tetragonal intermetallic Ba$_{2}$Au$_{3}$In$_{4}$Sn in P-4m2, neutral vacant Sn site, Sn-rich conditions | ML-r²SCAN | energy of formation: 0.9 eV
ZrGeO$_{4}$(001) [I4$_{1}$/a]/Si(110) [Fd-3m] interface | ML-r2SCAN+rVV10 with HSE06 band edges | valence band offset (ZrGeO$_{4}$ relative to Si): -4.0 eV